compound, space group, functional, smallest eigenvalue of the unscreened plasma frequency tensor [eV]
Ca5Ga3Pd, "P63/mcm, hexagonal", ML-r²SCAN, 2.24
MgMo2Rh3, "P4/mmm, tetragonal", ML-r²SCAN, 5.59
As4Sc, "P4/nbm, tetragonal", ML-r²SCAN, 2.39
Al2Cu4Y, "I4/mmm, tetragonal", ML-r²SCAN, 4.84
HfZr8ScTa6N16, R-3m, ML-r²SCAN, 6.34
AuNaSi2, "Cmcm, orthorhombic", ML-r²SCAN, 2.10
N8Nb3Ni4Ta, "R-3m, rhombohedral", ML-r²SCAN, 2.51
AlB10F4, "P6/mmm, hexagonal", ML-r²SCAN, 1.18
Y6Zr3NiSb2Pd2, P-62m, ML-r²SCAN, 1.46
Ca3Cu2Sn3, C2/m, ML-r²SCAN, 2.99
Ga3In9La8Pt16Si4, "Amm2, orthorhombic", ML-r²SCAN, 1.90
CrMnAl6, Cm, ML-r²SCAN, 1.86
Sc6Se5Sn, "C2/m, monoclinic", ML-r2SCAN+rVV10, 3.86
Nb3Se8Ta, "R-3m, rhombohedral", ML-r2SCAN+rVV10, 1.31
AsAuSe4, "P2/m, monoclinic", ML-r2SCAN+rVV10, 1.14
Pd12PtZn3, "P4/mmm, tetragonal", ML-r²SCAN, 4.02